film of TiZn3 on CdZnTe2(001) / ML-r²SCAN with HSE06 band edges (remark: this method failed a lab check) / electron barrier 0.7 eV
V10SbP64Pd5 (C2) / ML-r²SCAN+rVV10 / hole mass 2.7 m_e
stack with a mixed oxide of lithium (50%) and titanium (50%) between amorphous SiO2 and amorphous HfO2 at a coverage of 3.6×10¹⁴ cations/cm² / ML-r²SCAN (remark: a learned potential made the glass; this method failed a lab check; the HfO2 is largely crystalline) / threshold shift -0.63 V
BaInSn (P-6m2) / ML-r²SCAN / shear modulus 22 GPa
Ni(100)/monolayer PdS2 junction / ML-r²SCAN+rVV10 with HSE06 band edges (remark: this method failed a lab check) / electron barrier 0.8 eV
(01-15) TlGeO surface (R-3m, rhombohedral) / ML-r²SCAN+rVV10 / surface energy 0.5 J/m2
a-B21.8Ge8.6Si5.3Zn1.9O62.4 / ML-r²SCAN (remark: a learned potential made the glass) / static dielectric constant 4.3
Co2CdO4 (P4322, tetragonal), 300 K / ML-r²SCAN+U / isotopically pure lattice thermal conductivity 11 W/(m K)
CaSi2C3Se2N6 (C2/c, monoclinic) / ML-r²SCAN / electron effective mass 1.9 m_e
a-GeSiSbSeS (atomic ratio Ge:Si:Sb:Se:S = 24:6:5:13:52) / ML-HSE (remark: a learned potential made the glass) / predicted gap without tail states 2.8 eV
InAlP (In content 18.75%)/GaAsP (P content 75%) heterojunction, pseudomorphic on GaAs(001) / ML-HSE06 + SOC (remark: this method failed a lab check) / electron barrier from the first layer into the second 0.3 eV
FePd(001)/Si(100) interface / ML-r²SCAN+rVV10 with HSE06 band edges (remark: this method failed a lab check) / electron barrier 0.6 eV
(112) AgIn2SbTe2 surface (I-4m2, tetragonal), from the bulk band edges / ML-HSE / ionization potential 5.1 eV
Hg (mercury) (I4/mmm, tetragonal), dilute-limit Nb incorporation / ML-r²SCAN / heat of solution from its element 1.4 eV
(012) MgSnAsP surface (I212121, orthorhombic) / ML-r²SCAN / ionization potential 5.3 eV
PbHfO3/SrZr0.5Sn0.5O3 heterojunction, pseudomorphic on SrTiO3(001) / an ML model of a dielectric-dependent hybrid + SOC (remark: this method failed a lab check) / electron barrier from the first layer into the second 2.3 eV